Estimates from a network trained on simulations (not simulated directly)

When TlBiSi2O6 (space group C2/c) is calculated with ML-r2SCAN, the electron density-of-states effective mass is 1.67 m_e.
When Li6V2Sn3Ge3O17 (space group C2/m) (at 300 K) is calculated with ML-r2SCAN, the lattice thermal conductivity at a grain size of 100 nm is 3.99 W/m·K.